Estimates from a network trained on simulations for known or invented materials (not calculations)

Ge/Si0.71875Ge0.28125 on Si0.5Ge0.5(001) was studied in ML-HSE06 + SOC (remark: this method failed a lab check), where its valence band step from Si0.71875Ge0.28125 to Ge equals 0.66 eV.
Within ML-HSE06 + SOC, a Ga0.1875In0.8125As/GaSb0.625P0.375 heterostructure, (001) orientation, at the in-plane lattice constant of InP (remark: this method failed a lab check) is found to have a valence band step from GaP0.375Sb0.625 to In0.8125Ga0.1875As of -0.30 eV.
Within ML-HSE06 + SOC, a Hg0.3125Zn0.625Cd0.0625S0.625Se0.375/MgS heterostructure, (001) orientation, at the in-plane lattice constant of ZnSe (remark: this method failed a lab check) is found to have a valence band step from MgS to Hg0.3125Zn0.625Cd0.0625S0.625Se0.375 of 1.49 eV.
a Ga0.6875Al0.3125As/Al0.75Ga0.25As0.75Sb0.25 heterostructure, (001) orientation, at the in-plane lattice constant of In0.0625Ga0.9375As was studied in ML-HSE06 + SOC (remark: this method failed a lab check), where its valence band step from Al0.75Ga0.25As0.75Sb0.25 to Al0.3125Ga0.6875As equals -0.19 eV.